Estimated by a model fitted to DFT

Task: estimate the ML-predicted r2SCAN+rVV10 result for a film of orthorhombic Nb3B4(001) on tetragonal CuAu(001).
Answer: work of separation per unit area 4.08 J m⁻²

Q: What does ML-predicted r2SCAN+rVV10 give for a film of orthorhombic SrCaSi(001) on rhombohedral zinc hexafluorostannate (01-12)?
A: The work of separation per unit area is 2.1 J m⁻².